Task: estimate the ML-DFT-r2SCAN result for the InP(110)–VPt interface.
Answer: energy per unit interface area 0.73 J m⁻²

Task: estimate the ML-r2SCAN+rVV10 result for AlHfSiOx glass (Al:Hf:Si = 62:25:13) (remark: a learned potential made the glass).
Answer: energy of formation -3.32 eV/atom

Task: estimate the ML-DFT-r2SCAN result for Si-Al-Y-O-N glass (cation ratio Si:Al:Y = 71:17:12, N/(N+O) = 0.13) (remark: a learned potential made the glass).
Answer: estimated energy gap including band tails 3.96 eV

Task: estimate the ML-DFT-r2SCAN result for the Sc–La antisite pair in LaScC2 (space group Pbam) (charge: 0).
Answer: antisite pair formation energy (nearby sites) 1.72 eV

Task: estimate the ML-r2SCAN+D3 result for Ga–S glass (18 at.% Ga and 82 at.% S) (remark: a learned potential made the glass).
Answer: estimated Eg (without band tails) 1.67 eV

Task: estimate the ML-r2SCAN+U+rVV10 result for MgCo2Cl6 (space group F222).
Answer: estimated band gap Eg 3.38 eV

Q: What does ML-DFT-r2SCAN give for the GaN(10-10)–TiAl3 interface?
A: The energy per unit interface area is 0.46 J m⁻².

Task: estimate the ML-r2SCAN+rVV10 result for monolayer α-In2Se3 (octahedral In down) on Co(10-10).
Answer: work of separation without relaxation 3.11 J m⁻²